Within ML-r2SCAN+rVV10 with HSE06 band edges, a LaYO3 (001)/SeO2 (100) stack is found to have a valence band lineup (film measured from the substrate) of 0.71 eV. Within ML-r2SCAN+rVV10 with HSE06 band edges, R-3m Cs2O(0001) on Fd-3m Si(100) is found to have a valence band lineup (film measured from the substrate) of -0.13 eV. Fm-3m Mg2Ge(110) on F-43m CuI(110) was studied in ML-r2SCAN+rVV10 with HSE06 band edges, where its valence band lineup (film measured from the substrate) equals 1.17 eV. Within ML-r2SCAN+rVV10 with HSE06 band edges, P42/mnm CoF2(100) on F-43m SiC(110) is found to have a valence band lineup (film measured from the substrate) of -1.40 eV. a Cu2CdGeTe4 (110)/cubic CuI (100) stack was studied in ML-r2SCAN+rVV10 with HSE06 band edges, where its valence band lineup (film measured from the substrate) equals 0.18 eV. a KHgF3 (100)/ZnSe (100) stack was studied in ML-r2SCAN+rVV10 with HSE06 band edges, where its valence band lineup (film measured from the substrate) equals -1.17 eV. Within ML-r2SCAN+rVV10 with HSE06 band edges, a ferroelectric orthorhombic ZrO2 (100)/Bi2Te2Se (0001) stack is found to have a valence band lineup (film measured from the substrate) of -2.76 eV. Within ML-r2SCAN+rVV10 with HSE06 band edges, a CaF2 (110)/SiC2N4 (100) stack, lattice match 2 is found to have a valence band lineup (film measured from the substrate) of -2.39 eV.